Learned estimates of DFT results for materials that may not exist (not calculations)

Formula; Space group; System; Functional; Ionization potential (IP) [eV]
CsRa₂Nb₃O₁₀; P4/mmm, no. 123; (001) face, from the bulk band edges; ML-HSE; 4.8